Surrogate-model predictions

monoclinic hafnium dioxide, Coᵢ-Feᵢ pair by ML-estimated hybrid DFT (HSE06) (remark: shallow levels aren't counted) => triple acceptor level (−2/−3) above Ev 5.64 eV